Machine-learning estimates, not calculations

[surrogate r2SCAN+rVV10] Ca(001) on a rock salt-type BaO(001) substrate (remark: this method failed a lab check: a work of adhesion's change between two substrates): work of separation = 0.87 J/m²
[surrogate r2SCAN+rVV10] hexagonal Re(0001)/TiSi2(001) [Cmcm] junction: work of separation = 4.28 J/m²
[surrogate r2SCAN+rVV10] I-42m Cu2ZnGeS4(001) on Pnma CaTiO3(010): work of separation = 0.96 J/m²
[surrogate r2SCAN+rVV10] tetragonal Sn(101)/cubic VH2(111) junction: work of separation = 1.15 J/m²